To the reader: each result here is what a machine-learned model estimates the named functional would give, not a calculation or measurement. Some random noise has been added.

For reference, the ML-estimated HSE06 pair dissociation energy (energy needed to split the neutral pair into isolated neutral defects) for a single Sr atom replacing Si and an extra Hf atom between lattice sites side by side in zircon, ZrSiO4 is 9.4 eV.
For a complex of one In atom in place of a host Ga atom and a single H interstitial at nearest-neighbour separation in Ga2O3 (C2/m), we find the ML-estimated HSE06 neutral complex binding energy to be about 0.9 eV.
The ML-estimated r2SCAN+rVV10 prediction for the relaxed interfacial work of separation of Rh(111) deposited over an amount of Cl equivalent to 0.73 ML on rutile-type OsO2(101) (remark: this method has passed no lab check, and failed one on pairs that react) is 1.8 J/m².
Using ML-estimated r2SCAN, we find that the film-substrate work of separation (including relaxation, with the impurity remaining on the surface where it is more stable) for Ga(010) in contact with SiC(11-20) (4H structure) across an interface containing 5.6e14 atoms/cm² of N (remark: not checked against measurements) is 2.61 J/m².
Turning to a complex of one vacancy and two Mg on adjoining lattice sites in Ge (Fd-3m) with an extra Fe atom between lattice sites attached, the ML-estimated HSE06 interstitial detachment energy (cost of moving the added interstitial far from the cluster, all species neutral) amounts to 1.7 eV.
The relaxed film-substrate work of separation that ML-estimated r2SCAN assigns to an overlayer of Pt(001) on paratellurite-type TeO2(101) with 7.0 B atoms per square nanometre at the buried interface (remark: not checked against measurements) is 1.1 J/m2.
For Nb occupying one Si site and S on the Si sublattice on neighbouring sites in Si (remark: all defects neutral), the ML-estimated HSE06 pairwise binding energy is about 2.27 eV.
If ML-estimated r2SCAN+rVV10 is used for Cu3Au(111)/C49-type TiSi2(111) with 0.12 ML of Mn between film and substrate (remark: this method has passed no lab check, and failed one on pairs that react), the resulting relaxed work of separation is about 2.53 J/m2.
Note on the vacancy-centred P3V cluster in silicon with the Ni interstitial attached: capture energy (drop in energy on adding one neutral interstitial to the neutral cluster) with ML-estimated HSE06 is 3.5 eV.
For the NiSi/SiGe(001) heterointerface hosting a single Zr interstitial (remark: an idealized interface), the ML-estimated r2SCAN energy of segregation (dopant at the optimal interface site minus dopant in the semiconductor) is about -2.87 eV.
Q: What is the ML-estimated HSE06 binding energy (cost of moving the two defects far apart, all species neutral) for a complex of an interstitial N atom and As on the S sublattice at nearest-neighbour separation in MoS2 (P63/mmc)? A: 1.75 eV.
Within ML-estimated r2SCAN, the bulk-to-interface transfer energy (dopant energy at the best interface site minus that in the semiconductor) for Mg substituting for Ge located at the Ge(001)/ScSi boundary (remark: an idealized interface) comes to -2.11 eV.
